Rough figures, taken from calculations and perturbed at random.

Density functional theory with approximate r²SCAN+rVV10 with HSE06 band edges puts the φ_Bp for molybdenum dioxide (001) [P4₂/mnm]/strontium fluoride (111) [Fm3̄m] (remark: this method failed a lab check: a barrier's change between two metals on one substrate) at 5.92 eV.
Question: For the silicon(110)/zirconium monohydride interface (remark: this method failed its lab check), what is the φ_Bp in approximate r²SCAN with HSE06 band edges? Answer: about 0.99 eV.
The approximate r²SCAN with HSE06 band edges φ_Bp for the AlGaN₂(0001)/FePt₃ interface (remark: this method failed its lab check) is 1.5 eV.
Applied to the silicon(100)/cobalt monosilicide interface, with Ba segregation (remark: this method failed its lab check), approximate r²SCAN with HSE06 band edges gives the φ_Bp as 0.7 eV.
The ΔE_v (barrier for holes) for amorphous Ba0.9Ti0.1O1.1 on GaN (remark: a learned potential made the glass), according to approximate r²SCAN with hybrid band edges, is about 0.08 eV.
The approximate r²SCAN+rVV10 with HSE06 band edges prediction for the φ_Bp of hafnium dihydride (101) [I4/mmm]/aluminum antimonide (110) [F4̄3m] (remark: this method failed a lab check: a barrier's change between two metals on one substrate) is 0.48 eV.
Entry for the silicon(100)/ScIr interface (remark: this method failed its lab check): approximate r²SCAN with HSE06 band edges φ_Bp = about 1.1 eV.
Going by approximate r²SCAN+rVV10 with HSE06 band edges, the φ_Bp for titanium aluminide (001) [P4/mmm]/calcium hydride bromide (001) [P4/nmm] (remark: this method failed a lab check: a barrier's change between two metals on one substrate) should be 4.49 eV.
For the φ_Bp of lanthanum monosulfide (100) [Fm3̄m]/germanium selenide (100) [Pnma] (remark: this method failed a lab check: a barrier's change between two metals on one substrate), approximate r²SCAN+rVV10 with HSE06 band edges yields 1.8 eV.
Next is Fm-3m Ni(100) on I-42m Cu2HgGeS4(001) (remark: this method failed a lab check: a barrier's change between two metals on one substrate), where approximate r²SCAN+rVV10 with HSE06 band edges puts the φ_Bp at 0.43 eV.
Note on ML gallium telluride supported on vanadium diselenide (remark: this method failed a lab check: a barrier's change between two contacts, against spectra): φ_Bp with approximate r²SCAN+rVV10 with HSE06 band edges is about 0.63 eV.
For a system consisting of zirconium ditelluride (0001) [P3̄m1]/manganese phosphorus trisulfide (001) [C2/m] (remark: this method failed a lab check: a barrier's change between two metals on one substrate), the approximate r²SCAN+rVV10 with HSE06 band edges φ_Bp is 1.68 eV.
Within the approximate r²SCAN with HSE06 band edges approximation, the φ_Bp for Lu3Si5 on 6H-SiC(000-1) (remark: this method failed its lab check) takes the value about 1.14 eV.
The approximate r²SCAN+rVV10 with HSE06 band edges number for the φ_Bp of Pnnm CuSe2(010) on Fd-3m Ca2Nb2O7(110) (remark: this method failed a lab check: a barrier's change between two metals on one substrate) is about 1.35 eV.
